Learned estimates of DFT results for materials that may not exist

Ga4ScAs5 in Cc / ML-r2SCAN+rVV10 and r2SCAN / I_IR of the strongest band 502 km/mol
Ba2CoV2O8(OH) in P2_1/m, #11 / ML-r2SCAN+U and HSE06 / I_IR of the strongest band 2573 km/mol
Ba2CrSeS6 in C2/m, #12 / ML-r2SCAN and HSE06 / I_IR of the strongest band 631 km/mol
Tb2Co(SeO4)2(TeO3)2 in P-1, #2 / ML-r2SCAN+U and HSE06 / I_IR of the strongest band 1899 km/mol
BaAl2O4 (barium aluminum oxide) in R-3m, #166 / ML-DFT (r2SCAN) / I_IR of the strongest band 1556 km/mol
Li14Ta2O3N6 in P-3, #147 / ML-DFT (r2SCAN) / I_IR of the strongest band 4232 km/mol
Al2SiTe in I-42d, #122 / ML-DFT (r2SCAN) / I_IR of the strongest band 388 km/mol
RbCa(NO2)3 in R3, #146 / ML-DFT (r2SCAN) / I_IR of the strongest band 1892 km/mol
TlRb2PdF5 in P4/mbm, #127 / ML-DFT (r2SCAN) / I_IR of the strongest band 413 km/mol
Ti6Mn6Ni7SnO37 in P1, #1 / ML-r2SCAN+U and HSE06 / I_IR of the strongest band 5131 km/mol
LaMgAl3O7 in P21/c / ML-DFT (r2SCAN) / I_IR of the strongest band 840 km/mol
La2CoCO6 in P-1, #2 / ML-r2SCAN+U and HSE06 / I_IR of the strongest band 1969 km/mol
SnSeO3 in Pnma, #62 / ML-DFT (r2SCAN) / I_IR of the strongest band 875 km/mol
C16H16O3 in P-1, #2 / ML-DFT (r2SCAN) / I_IR of the strongest band 1607 km/mol
Ca2HfTiGe2O10 in P-1 / ML-DFT (r2SCAN) / I_IR of the strongest band 2317 km/mol
NaLu3Sc3RuO11 in Cmcm, #63 / ML-DFT (r2SCAN) / I_IR of the strongest band 2661 km/mol